# Learned estimates of DFT results for possibly hypothetical materials

an ML model of a learned potential run on amorphous Ge30Te22Ga5Se43 finished: mass density = 4.7 g cm⁻³
ML-r2SCAN run on Ra(BrO3)2·H2O (P-1) finished: ε_∞ (r2SCAN) = 2.9